Task: estimate the ML-HSE06 hybrid DFT result for an O_As center in MgAl2SnAs4 [#121] (remark: further charges may be stable).
Answer: (+/0) donor level above the valence band 0.6 eV